Machine-learning estimates, not calculations

| formula | symmetry | case | theory | result |
|---|---|---|---|---|
| hafnium oxide (HfO₂) | Pca2₁ | Sr_Hf-Niᵢ complex | ML-estimated HSE06 | association energy for (Sr_Hf-Niᵢ)′′ from Sr_Hf′′ + Niᵢ× (positive if bound) 0.43 eV |
| carbon (C) | Fd-3m | Be_C-Na_C complex | ML-estimated HSE06 | association energy for (Be_C-Na_C)•• from Be_C× + Na_C•• (positive if bound) 6.28 eV |
| gallium nitride (GaN) | - | Fᵢ-Gaᵢ complex | surrogate HSE06 | association energy for (Fᵢ-Gaᵢ)•• from Fᵢ′ + Gaᵢ••• (positive if bound) 2.25 eV |
| CuAu-I ordered GaInAs₂ | P-4m2 | Al_Ga-Hᵢ complex, an ordered alloy | ML-HSE06 | association energy for Fermi energy at the valence band edge (positive if bound) 0.06 eV |